Surrogate-model predictions

Within ML-estimated HSE06, the La_Al-Na_Al complex in θ-Al2O3 (remark: shallow levels aren't counted) is found to have an energy of the +1/0 transition above the valence band top of 0.73 eV.
Ge at a site normally held by Ti as a nearest neighbour of Cu occupying one Ti site in anatase (TiO2) was studied in ML-estimated HSE06, where its fixed-charge binding energy for Cu_Ti(-3) + Ge_Ti(0) → Cu_Ti–Ge_Ti(-3) equals 0.13 eV.
Within surrogate HSE06, Be substituting for Si next to Lu on the Si site in 4H-SiC is found to have a binding energy for all-neutral constituents of 1.38 eV.
Pt atom at an interstitial site, q = +2 in rhombohedral YOF was studied in surrogate r2SCAN, where its hopping barrier for long-range diffusion equals 1.89 eV.
Within ML-predicted r2SCAN, the Ru_Si-V_Si pair in TiSi2 [Fddd] (C54) is found to have an activation energy for migration of 1.68 eV.
Within estimated HSE06, the Ca_Si-V_N complex in β-Si3N4 is found to have a neutral complex dissociation energy of 4.94 eV.
Within ML-estimated HSE06, the nearest-neighbour configuration of Cu on the Si sublattice and the Li interstitial in c-Si (remark: shallow levels aren't counted) is found to have a ε(0/-1) above the valence band maximum of 0.63 eV.
Within surrogate HSE06, As substituting for O next to a Cl interstitial in bixbyite In2O3 (remark: shallow levels aren't counted) is found to have a depth of the +4/+2 level below the CBM of 1.4 eV.
Within ML-predicted HSE06, Si replacing a N atom beside Li replacing a Si atom in orthorhombic Si2N2O is found to have a defect-pair binding energy for Li_Si(-1) + Si_N(0) → Li_Si–Si_N(-1) of 3.98 eV.
A single Li interstitial in the first coordination shell of the O vacancy in monoclinic ZrO2 [P21/c] was studied in surrogate HSE06 (remark: shallow levels aren't counted), where its +1/0 ionization level above the VBM equals 4.57 eV.
Within ML-estimated HSE06, Hf on Ga's site next to La on Ga's site in β-Ga2O3 is found to have a binding energy with pair and constituents neutral of 0.1 eV.
Within ML-estimated HSE06, Mo on In's site next to Se on P's site in zinc-blende InP [F-43m] (remark: shallow levels aren't counted) is found to have a location of ε(+2/+1) above the valence band edge of 0.72 eV.
P atom at an interstitial site in the +1 charge state in zinc-blende ZnTe was studied in estimated r2SCAN, where its migration barrier equals 0.53 eV.
The C_In-Fe_Ga pair in CuAu-type InGaAs2 (an ordered alloy) was studied in ML-estimated HSE06 (remark: shallow levels aren't counted), where its location of ε(+1/0) above the valence band edge equals 0.09 eV.
The hafnium vacancy beside lithium in place of one hafnium atom in monoclinic HfO2 was studied in ML-predicted HSE06, where its association energy for Li_Hf(-3) + v_Hf(-2) → Li_Hf–v_Hf(-5) equals 0.04 eV.
A complex of As on the N site and a Se_N substitution in 2H-AlN was studied in estimated HSE06, where its binding energy (positive if they attract) (As_N(+1) + Se_N(+1) → As_N–Se_N(+2)) equals -0.14 eV.